{"compound": "Ba2MnHfTe5", "space_group": "Cmc21", "method": "ML-r2SCAN+rVV10", "predicted band gap [eV]": 0.6}